Learned estimates of DFT results for real and hypothetical materials (not simulated directly).

ML-r2SCAN+rVV10 gives P6_3/m Ti3Se4(10-10)/F-43m indium phosphide (110) (remark: this method failed a lab check) a work of interfacial separation of 1.1 J/m^2.
ML-r2SCAN gives Cl and Ru on each other's sites in RuRb2Cl2F4 (C2/m) (charge: 0) a defect formation energy E_form of a closely spaced antisite pair of 4.5 eV.
ML-r2SCAN predicts that Mg2NiGe3 (P6/mmm) has a free-carrier plasma frequency of 5.1 eV.
ML-r2SCAN+D3 predicts that amorphous Sb12Si7S81 (remark: a learned potential made the glass) has an estimated E_gap (excl. tail states) of 1.9 eV.